Si0.82K0.18O1.73 glass by ML-r2SCAN+rVV10 (remark: a learned potential made the glass) → modulus of elasticity 49.7 GPa
silicon strontium oxynitride glass (Si0.88Sr0.12O1.391N0.326) by ML-r2SCAN+rVV10 (remark: a learned potential made the glass) → modulus of elasticity 87 GPa
hafnium lutetium oxynitride glass (Hf0.9Lu0.1O1.1N0.567) by ML-r2SCAN+rVV10 (remark: a learned potential made the glass) → modulus of elasticity 159 GPa
La0.86N0.1H0.04 glass (ρ = 2.191 g/cm³) by ML-r2SCAN+rVV10 (remark: a learned potential made the glass) → modulus of elasticity 36.1 GPa
Hf0.38W0.33B0.29O2.19 glass by ML-r2SCAN+rVV10 (remark: a learned potential made the glass) → modulus of elasticity 58 GPa
amorphous H32Cu27C41 at 2.402 g/cm³ by ML-r2SCAN+rVV10 (remark: a learned potential made the glass) → modulus of elasticity 190 GPa
Te0.68La0.17Si0.15 glass by ML-r2SCAN+rVV10 (remark: a learned potential made the glass) → modulus of elasticity 22.3 GPa
Sn0.46Zn0.36Ta0.18O1.73 glass by ML-r2SCAN+rVV10 (remark: a learned potential made the glass) → modulus of elasticity 113 GPa
amorphous Y40C31Si29 oxide by ML-r2SCAN+rVV10 (remark: a learned potential made the glass) → modulus of elasticity 79 GPa
Hf0.68Nb0.25Fe0.07 glass by ML-r²SCAN (remark: a learned potential made the glass; the modulus is about 15% above a fully relaxed glass's) → modulus of elasticity 86 GPa
Sb0.57S0.2Te0.19Se0.04 glass by ML-r2SCAN+rVV10 (remark: a learned potential made the glass) → modulus of elasticity 24.1 GPa
amorphous Si72Mg20La8 oxide by ML-r2SCAN+rVV10 (remark: a learned potential made the glass) → modulus of elasticity 74 GPa